Estimated by a model fitted to DFT

* TiN (100) deposited on Ir3Ge7 (100): ML-estimated r2SCAN+rVV10 work of separation W_sep 1.44 J/m2
* Fm-3m Yb(100) on I4/mcm CoSn2(110): ML-estimated r2SCAN+rVV10 work of separation W_sep 2.11 J/m2
* I-42d CaGeN2(110) on R-3m Sb2Te3(0001): ML-estimated r2SCAN+rVV10 work of separation W_sep 0.39 J/m2
* CdAs2 (110) deposited on BaGeO3 (001): ML-estimated r2SCAN+rVV10 work of separation W_sep 0.81 J/m2
* K (110) deposited on CaWO4 (001): ML-estimated r2SCAN+rVV10 (remark: this method failed a lab check: work of separation) work of separation W_sep 0.47 J/m2
* V6Si5 (110) deposited on TaRu (101): ML-estimated r2SCAN+rVV10 work of separation W_sep 4.38 J/m2
* YSi (010) with a TiAl (101) overlayer: ML-estimated r2SCAN+rVV10 (remark: this method has passed no lab check, and failed one on pairs that react) work of separation W_sep 2.04 J/m2
* P42/mnm RuO2(100) on Pm-3m KMgH3(110): ML-estimated r2SCAN+rVV10 (remark: this method failed a lab check: work of separation) work of separation W_sep 2.22 J/m2
* Cr3Si (100) deposited on TaNi2 (001): ML-estimated r2SCAN+rVV10 work of separation W_sep 5.14 J/m2
* P213 PtAl(110) on P4/nmm LaSF(001): ML-estimated r2SCAN+rVV10 (remark: this method failed a lab check: work of separation) work of separation W_sep 1.29 J/m2
* FeCo (110) deposited on Cu3Au (100): ML-estimated r2SCAN+rVV10 work of separation W_sep 3.62 J/m2
* Nb2B3 (010) deposited on PrHg (110): ML-estimated r2SCAN+rVV10 work of separation W_sep 2.7 J/m2